Estimates for ideal, clean interfaces

When P-3m1 BaMg2As2(0001) on R-3m B(10-11) is calculated with estimated r2SCAN+rVV10, the work of separation is 1.7 J/m².

We ran estimated r2SCAN+rVV10 on B1 KI(110) grown on tetragonal AlInP2(100) [zincblende (110)] and found that its work of separation is 0.35 J/m².

We ran estimated r2SCAN+rVV10 on Fm-3m LaMg3(110) on Fm-3m YH2(110) and found that its work of separation is 1.67 J/m².

When cubic TiN(100) grown on tetragonal Rb2CaH4(001) is calculated with estimated r2SCAN+rVV10 (remark: this method failed a lab check: work of separation), the work of separation is 0.4 J/m².